Estimated by a model fitted to DFT

At the ML-predicted hybrid DFT (HSE06) level, In on B's site next to interstitial vanadium (V, which isn't a vacancy) in h-BN (space group P63/mmc) shows a pair binding energy ((In<sub>B</sub>–vanadium<sub>i</sub>)<sup>••</sup> formed from In<sub>B</sub><sup>×</sup> + vanadium<sub>i</sub><sup>••</sup>, > 0 is attractive) of 0.81 eV.
According to estimated r2SCAN, In(Pt) diffusing via V(Pt) in Pt (fcc) has a migration barrier of 1.64 eV.
At the estimated HSE06 level, beryllium on the zirconium site paired with an oxygen atom at an interstitial site in monoclinic ZrO2 (remark: shallow levels aren't counted) shows a transition level above valence band (0/-2) of 1.92 eV.
According to ML-estimated HSE06, Ta on Ga's site next to Zr on Ga's site in wurtzite GaN (space group P63mc) (remark: shallow levels aren't counted) has a ε(+3/+2) measured down from the conduction band edge of 1.24 eV.